# Approximate values from a learned model for real and hypothetical materials (not simulated directly)

Task: estimate the ML model of a learned potential result for amorphous Y59As41 oxynitride with 37% N.
Answer: density ρ 4.89 g/cm³

Q: What does an ML model of a learned potential give for amorphous Si41La40Sc19 oxynitride with 23% N?
A: The density ρ is 4.62 g/cm³.

Task: estimate the ML model of a learned potential result for amorphous Se45As44S7Ge4.
Answer: density ρ 4.10 g/cm³

Q: What does an ML model of a learned potential give for amorphous SrO/La2O3-doped SiO2 (14.7 mol% SrO and 5.3 mol% La2O3)?
A: The density ρ is 2.98 g/cm³.

Task: estimate the ML model of a learned potential result for amorphous La2O3-SiO2-Al2O3 (molar ratio 36.9:46.2:16.9).
Answer: density ρ 4.61 g/cm³

Q: What does an ML model of a learned potential give for amorphous Si58As25Ge17?
A: The density ρ is 4.07 g/cm³.

Task: estimate the ML model of a learned potential result for amorphous Al2O3-Y2O3-MgO (molar ratio 64.5:17.3:18.2).
Answer: density ρ 3.45 g/cm³

Task: estimate the ML model of a learned potential result for amorphous Al2O3-Y2O3-SiO2 (molar ratio 56.4:25.5:18.2).
Answer: density ρ 3.58 g/cm³